Surrogate-model predictions for materials that may not exist (not first-principles results):

interface of CaSnO3 with SrHf0.25Ti0.75O3, pseudomorphic on Ba0.5Pb0.5TiO3(001) / an ML model of a dielectric-dependent hybrid + SOC (remark: this method failed a lab check) / valence band discontinuity ΔE_v (positive if higher in CaSnO3) -0.83 eV
Re2Mg2La10Te5S19 (R-3, No. 148) / ML-r2SCAN meta-GGA / direction-averaged phonon thermal conductivity of the isotopically pure crystal at 300 K from the Boltzmann transport equation with r2SCAN 0.91 W/(m·K)
Li3KO2 (P42/mnm) / ML-r2SCAN meta-GGA / hole effective mass 3.8 m_0
Rb3Na2As3Pb2S12 (P-1, No. 2) / ML-r²SCAN+rVV10, quasi-harmonic to first order / average linear CTE at 300 K (r2SCAN) 26.8 10⁻⁶/K